Compound & Theory & Remark & Work of adhesion (W$_{ad}$) [J/m^2] \\
\hline
two-layer Ga$_2$AsSe$_2$ slab & ML-r2SCAN+rVV10 & this method failed a lab check & 0.266 \\